Learned estimates of DFT results for possibly hypothetical materials (not first-principles results)

With ML-r2SCAN, we obtain for HgCu₂SrBa₂O₆ [P4/mmm] a me* of 0.91 m₀.